Crystal, Theory, Remark, Static dielectric constant
"ZrO2–Ta2O5–Al2O3–GeO2 glass (56.2 mol% ZrO2, 23.3 mol% Ta2O5, 13.7 mol% Al2O3, 6.8 mol% GeO2)", ML-r²SCAN, a learned potential made the glass, 17.7
Ga30Ge27Se43 glass (at.%), ML-r²SCAN, a learned potential made the glass, 15.8